Neural-network predictions for possibly hypothetical materials (not first-principles results).

formula  space group  case  theory  remark  result
hafnium in copper at 750 K  -  -  ML-DFT-r2SCAN  -  grain boundary segregation free energy -0.83 eV
KHgF3 (100) covered by SrHfO3 (010)  -  -  ML-r2SCAN+rVV10 with HSE06 band edges  -  VBO (SrHfO3 relative to KHgF3) 0.12 eV
triclinic C28H24N2B4S2  P-1  -  ML-r2SCAN+rVV10  -  effective mass of a hole (m*_h) 6.0 m0
monoclinic Cs3Ce2NpS6  C2/m  -  ML-DFT-HSE06  -  predicted band gap 1.96 eV
rhombohedral NiB  R-3m  (10-11) face  ML-DFT-PBEsol  -  work function φ 5.17 eV
trigonal Ba3SrY8Se12  P-3m1  (0001) face  ML-RPBE  -  ΔE_O (RPBE) -1.31 eV
tetragonal CrZn4In7Sn4As16  I-4  -  ML-r2SCAN+rVV10  -  B_0 62 GPa
sulfur in tantalum at 550 K  -  -  ML-DFT-r2SCAN  -  grain boundary segregation free energy -2.33 eV
cubic Na6O(PO4)Br  F-43m  -  ML-DFT-r2SCAN  -  formation enthalpy -2.05 eV/atom
triclinic Zr24IrO47  P1  -  ML-DFT-r2SCAN  -  r2SCAN electronic dielectric constant 5.25
La5AlZnSn  R-3m  neutral Sn vacancy, Sn-rich  ML-DFT-r2SCAN  -  ΔE_f 3.04 eV
BiScO3/LaSc0.5Lu0.5O3 interface on a (001) PbSnO3 substrate  -  -  an ML model of a dielectric-dependent hybrid + spin-orbit coupling  this method failed a lab check  CBO (LaSc0.5Lu0.5O3 relative to BiScO3) 2.40 eV
monoclinic Ba5Co4MnO14  P2_1  -  ML-DFT-HSE06  -  predicted band gap 2.39 eV
BaVSe4  Pna21  (010) surface, from the bulk band edges  ML-DFT-HSE06  -  VBM depth below vacuum 5.43 eV
rhombohedral Mg2FeAlRh2O7  R-3m  -  ML-r2SCAN+U+rVV10  -  B_0 195 GPa
β-Al0.5In0.5GaO3/β-AlIn0.25Ga0.75O3 on β-Ga2O3(−201)  -  -  an ML model of a dielectric-dependent hybrid + spin-orbit coupling  this method failed a lab check  CBO (β-AlIn0.25Ga0.75O3 relative to β-Al0.5In0.5GaO3) 0.53 eV